Estimates for ideal, clean interfaces

Calculations on SrZrO3(101) [Pnma] on a Ba2ZnN2(001) [I4/mmm] substrate with ML-estimated r2SCAN+rVV10 yield a work of separation of 2.8 J/m2.
Calculations on Mo3B2(110) [P4/mbm] on a HoRh(111) [Pm-3m] substrate with ML-estimated r2SCAN+rVV10 yield a work of separation of 4.42 J/m2.
Calculations on FeSn(0001) [P6/mmm] on a MgF2(101) [P42/mnm] substrate with ML-estimated r2SCAN+rVV10 (remark: this method failed a lab check: work of separation) yield a work of separation of 0.63 J/m2.
Calculations on In(001) [I4/mmm] on a BAs(110) [F-43m] substrate with ML-estimated r2SCAN+rVV10 (remark: this method failed a lab check: work of separation) yield a work of separation of 1.23 J/m2.
With ML-estimated r2SCAN+rVV10, we obtain for Hf2Ge(101) [I4/mcm] on a ScTe(10-10) [P63/mmc] substrate a work of separation of 1 J/m2.
With ML-estimated r2SCAN+rVV10, we obtain for Rh2P(111) [Fm-3m] on a LuRh2(111) [Fd-3m] substrate a work of separation of 3.45 J/m2.
With ML-estimated r2SCAN+rVV10, we obtain for HfMo2(111) [Fd-3m] on a NdPt2(111) [Fd-3m] substrate a work of separation of 5.02 J/m2.
With ML-estimated r2SCAN+rVV10, we obtain for In(101) [I4/mmm] on a Pd2Si(11-21) [P-62m] substrate a work of separation of 1.84 J/m2.
Calculations on Pnma Ni2Ge(100) on C2/m TaSb2(10-1) with ML-estimated r2SCAN+rVV10 yield a work of separation of 1.65 J/m2.
With ML-estimated r2SCAN+rVV10, we obtain for TbMg(100) [Pm-3m] on a Pd3B(001) [Pnma] substrate a work of separation of 3.49 J/m2.
Calculations on HfTe5(021) [Cmcm] on a Mo2GaC(0001) [P63/mmc] substrate with ML-estimated r2SCAN+rVV10 yield a work of separation of 2.49 J/m2.
With ML-estimated r2SCAN+rVV10, we obtain for Hf2Si(101) [I4/mcm] on a WSi2(101) [I4/mmm] substrate a work of separation of 3.87 J/m2.
Calculations on SrAg5(11-21) [P6/mmm] on a FeP2(001) [Pnnm] substrate with ML-estimated r2SCAN+rVV10 (remark: this method failed a lab check: work of separation) yield a work of separation of 2.04 J/m2.
With ML-estimated r2SCAN+rVV10, we obtain for Ag(111) [Fm-3m] on a Tm2O2S(0001) [P-3m1] substrate (remark: this method failed a lab check: work of separation) a work of separation of 0.91 J/m2.
With ML-estimated r2SCAN+rVV10, we obtain for Pm-3m RbCaF3(110) on P-3m1 MgCl2(0001) a work of separation of 0.2 J/m2.
Calculations on P42/mnm CoF2(100) on C2/m HgCdO2(100) with ML-estimated r2SCAN+rVV10 yield a work of separation of 0.83 J/m2.